Estimated by a model fitted to DFT

1. P63/mmc Ti2InN(0001) on R-3m CaCN2(11-20): ML-r²SCAN+rVV10 (remark: this method failed a lab check: work of separation) ideal work of separation (W_sep) 1.35 J/m^2
2. Pm3̄m ZrRh₃(100) covered by P6₃/mmc Ru(101̄1): ML-r²SCAN+rVV10 ideal work of separation (W_sep) 5.11 J/m^2
3. P4₂/mnm FeGa₃(101) covered by Fm3̄m Pb(111): ML-r²SCAN+rVV10 (remark: this method failed a lab check: work of separation) ideal work of separation (W_sep) 1.59 J/m^2
4. Pnma Ru₄Si₃(001) covered by P4/mmm CuAu(110): ML-r²SCAN+rVV10 ideal work of separation (W_sep) 3.1 J/m^2
5. I4̄2d CaGeN₂(100) covered by P3̄m1 Co₂AlSi₂(011̄1): ML-r²SCAN+rVV10 (remark: this method failed a lab check: work of separation) ideal work of separation (W_sep) 2.44 J/m^2
6. I4/mcm CuAl₂(110) covered by Pm3̄m ThTe(111): ML-r²SCAN+rVV10 ideal work of separation (W_sep) 2.18 J/m^2
7. P4̄2₁m BaTe₃(001) covered by P4̄m2 InGaP₂(001) [zincblende (100)]: ML-r²SCAN+rVV10 ideal work of separation (W_sep) 0.73 J/m^2
8. Pm3̄m Sr₃BiN(100) covered by Pm3̄n Nb₃Sn(100): ML-r²SCAN+rVV10 (remark: this method failed a lab check: work of separation) ideal work of separation (W_sep) 1.89 J/m^2
9. Pm-3m VTc(110) on P-62m Pd2Si(11-21): ML-r²SCAN+rVV10 ideal work of separation (W_sep) 4.04 J/m^2
10. W(110)–MgTiO₃(0001) (ilmenite structure) interface: ML-r²SCAN+rVV10 (remark: this method failed a lab check: a work of adhesion's change between two substrates) separation work 1.37 J/m^2
11. I4/mcm AgAuF₄(100) covered by P4/nmm LaCuOS(001): ML-r²SCAN+rVV10 ideal work of separation (W_sep) 0.99 J/m^2
12. P6₃/mmc LiNbO₂(0001) covered by R3̄ La₄Ti₃O₁₂(0001): ML-r²SCAN+rVV10 ideal work of separation (W_sep) 1.58 J/m^2